Estimated by a model fitted to DFT

Task: estimate the surrogate r2SCAN+rVV10 result for Co(0001) (P63/mmc) with a Th(100) (Fm-3m) overlayer.
Answer: work of interfacial separation 3.72 J/m2

Q: What does surrogate r2SCAN+rVV10 give for CrN(100) (Fm-3m) with a PtTe2(0001) (P-3m1) overlayer (remark: this method failed a lab check: work of separation)?
A: The work of interfacial separation is 0.73 J/m2.

Task: estimate the surrogate r2SCAN+rVV10 result for Pm-3m ThRh3(111) on Pmmn Cu3Al(100).
Answer: work of interfacial separation 3.56 J/m2

Q: What does surrogate r2SCAN+rVV10 give for Ag3PS4(100) (Pmn21) with a Ca4Sb2O(001) (I4/mmm) overlayer?
A: The work of interfacial separation is 0.84 J/m2.

Q: What does surrogate r2SCAN+rVV10 give for NbP(001) (I41md) with a Co2MnGa(100) (Fm-3m) overlayer?
A: The work of interfacial separation is 4.76 J/m2.

Task: estimate the surrogate r2SCAN+rVV10 result for Mg2Si(111) (Fm-3m) with a Nb2B3(111) (Cmcm) overlayer (remark: this method failed a lab check: work of separation).
Answer: work of interfacial separation 1.98 J/m2

Q: What does surrogate r2SCAN+rVV10 give for Sc(0001)/IrSi(011) (MnP structure) (remark: this method has passed no lab check, and failed one on pairs that react)?
A: The work of separation (WoS) is 4.59 J/m2.

Task: estimate the surrogate r2SCAN+rVV10 result for Ca(111) (Fm-3m) with a MoC(10-11) (P-6m2) overlayer.
Answer: work of interfacial separation 2.25 J/m2

Task: estimate the surrogate r2SCAN+rVV10 result for HoRh(111) (Pm-3m) with a MnPt(110) (P4/mmm) overlayer.
Answer: work of interfacial separation 3.45 J/m2

Q: What does surrogate r2SCAN+rVV10 give for MoO2(101) (P42/mnm) with a Mg(10-11) (P63/mmc) overlayer?
A: The work of interfacial separation is 2.05 J/m2.

Q: What does surrogate r2SCAN+rVV10 give for Ru4Si3(001) (Pnma) with a W(110) (Im-3m) overlayer?
A: The work of interfacial separation is 4.87 J/m2.

Task: estimate the surrogate r2SCAN+rVV10 result for MgTi2O5(001) (Cmcm) with an YAg(110) (Pm-3m) overlayer (remark: this method failed a lab check: work of separation).
Answer: work of interfacial separation 2.25 J/m2

Task: estimate the surrogate r2SCAN+rVV10 result for P6/mmm YCu5(11-21) on C2/m Sc2Si2O7(110) (remark: this method failed a lab check: work of separation).
Answer: work of interfacial separation 1.08 J/m2

Q: What does surrogate r2SCAN+rVV10 give for Ba(110)/WSi2(001) (molybdenum disilicide structure) (remark: this method has passed no lab check, and failed one on pairs that react)?
A: The work of separation (WoS) is 2.32 J/m2.

Task: estimate the surrogate r2SCAN+rVV10 result for ThNi2(0001) (P6/mmm) with a V(110) (Im-3m) overlayer.
Answer: work of interfacial separation 5.09 J/m2

Task: estimate the surrogate r2SCAN+rVV10 result for TbN(100) (Fm-3m) with a Ni2Si(001) (Pnma) overlayer (remark: this method failed a lab check: work of separation).
Answer: work of interfacial separation 2.34 J/m2

Q: What does surrogate r2SCAN+rVV10 give for BaNb2O6(010) (C2221) with a V2AlC(0001) (P63/mmc) overlayer (remark: this method failed a lab check: work of separation)?
A: The work of interfacial separation is 2.13 J/m2.

Q: What does surrogate r2SCAN+rVV10 give for LiF(100) (Fm-3m) with a Pt2Si3(10-10) (P63/mmc) overlayer (remark: this method failed a lab check: work of separation)?
A: The work of interfacial separation is 0.36 J/m2.

Q: What does surrogate r2SCAN+rVV10 give for Pd(111) (Fm-3m) with an YCu5(10-10) (P6/mmm) overlayer?
A: The work of interfacial separation is 4.21 J/m2.

Q: What does surrogate r2SCAN+rVV10 give for V2AlC(0001) (P63/mmc) with a Pd2Ge(10-10) (P-62m) overlayer?
A: The work of interfacial separation is 4.22 J/m2.

Q: What does surrogate r2SCAN+rVV10 give for Pm-3n V3Sb(111) on P-6m2 WC(10-10)?
A: The work of interfacial separation is 4.48 J/m2.

Task: estimate the surrogate r2SCAN+rVV10 result for CdS(11-20) (P63mc) with a Mo2C(111) (Pbcn) overlayer (remark: this method failed a lab check: work of separation).
Answer: work of interfacial separation 2 J/m2

Q: What does surrogate r2SCAN+rVV10 give for MgTi2O5(110) (Cmcm) with a Ru4Si3(001) (Pnma) overlayer (remark: this method failed a lab check: work of separation)?
A: The work of interfacial separation is 1.25 J/m2.

Q: What does surrogate r2SCAN+rVV10 give for CuPd(110) on HfN(001) (rock salt structure) (remark: this method has passed no lab check, and failed one on pairs that react)?
A: The work of separation (WoS) is 3.38 J/m2.

Task: estimate the surrogate r2SCAN+rVV10 result for AgScO2(0001) (R-3m) with an YPt2(110) (Fd-3m) overlayer (remark: this method failed a lab check: work of separation).
Answer: work of interfacial separation 3.02 J/m2

Task: estimate the surrogate r2SCAN+rVV10 result for Ga2AsP(112) (P-4m2) [zincblende (110)] with a ZnSe(100) (F-43m) overlayer.
Answer: work of interfacial separation 0.55 J/m2

Q: What does surrogate r2SCAN+rVV10 give for KI(100) (Fm-3m) with a MgSc2S4(100) (Fd-3m) overlayer?
A: The work of interfacial separation is 0.29 J/m2.

Task: estimate the surrogate r2SCAN+rVV10 result for I4/mmm NbPd3(001) on Fd-3m LaRu2(111).
Answer: work of interfacial separation 3.32 J/m2

Q: What does surrogate r2SCAN+rVV10 give for F-43m CdS(110) on Pnma PbBi2S4(001)?
A: The work of interfacial separation is 0.54 J/m2.

Q: What does surrogate r2SCAN+rVV10 give for Ca3SiO(100) (Pnma) with a CoSi2(110) (Fm-3m) overlayer (remark: this method failed a lab check: work of separation)?
A: The work of interfacial separation is 1.61 J/m2.

Q: What does surrogate r2SCAN+rVV10 give for FePt(001) (P4/mmm) with a Ti6Ge5(110) (Ibam) overlayer?
A: The work of interfacial separation is 4.92 J/m2.

Task: estimate the surrogate r2SCAN+rVV10 result for P4/mbm Mo3B2(201) on Fm-3m TiN(100).
Answer: work of interfacial separation 2.36 J/m2